ML-DFT (r2SCAN) predicts that the (111) surface plane of tetragonal Ce4 H24 Na1 Y7 (P4/mmm) has a work function of 2.7 eV.
ML-r²SCAN+rVV10 gives the (411) surface plane of tetragonal Al1 Co2 Zn2 (I4/mmm) a work function of 4.5 eV.